Rough figures, taken from calculations and perturbed at random

| Formula | Space group | System | Method | Remark | +2/0 ionization level above the VBM [eV] |
|---|---|---|---|---|---|
| monoclinic HfO2 | P21/c | substitutional S on the O site next to Sn at a site normally held by Hf | approximate HSE06 | a level of S_O–Sn_Hf may be missing | 2.49 |